Surrogate-model predictions

wurtzite GaN, substitutional Sr on the Ga site and Te occupying one N site side by side by ML-HSE06 -> binding energy for E_F pinned at mid-gap 0.64 eV
HfZrO4 (Pc), Na_Hf-Sc_Zr complex, an ordered alloy by ML-estimated HSE06 -> binding energy at E_F = mid-gap -0.4 eV
α-Al2O3, chlorine atom at an interstitial site beside lanthanum substituting for aluminum by surrogate HSE06 -> binding energy (positive if they attract) (Fermi level at the conduction band's bottom) 0.66 eV
monoclinic HfO2, Te_O-O_i pair by ML-predicted HSE06 -> neutral binding energy 2.15 eV